Surrogate-model predictions for materials that may not exist (not first-principles results):

Formula; Space group; Method; Highest longitudinal-optic mode frequency at the Brillouin zone centre [cm-1]
In2Pb2Si2O9; P2_1, monoclinic; ML-DFT-r2SCAN; 1038
Sn7Ge7PbS15; R-3m, rhombohedral; ML-r2SCAN+rVV10; 294
ZrScYBaO6; C2/m, monoclinic; ML-DFT-r2SCAN; 739
tin(IV) bromide; C2/m, monoclinic; ML-r2SCAN+rVV10; 261